Machine-learning estimates, not calculations

monoclinic hafnium oxide (space group P2₁/c, #14), substitutional lutetium impurity at the hafnium site complexed with an iron interstitial by surrogate HSE (remark: shallow levels aren't counted) => transition level above valence band (+3/+2) 1.02 eV
2H-tungsten diselenide, substitutional hafnium impurity at the tungsten site complexed with a substitutional tantalum impurity at the tungsten site by estimated HSE (remark: shallow levels aren't counted) => transition level above valence band (-1/-2) 0.62 eV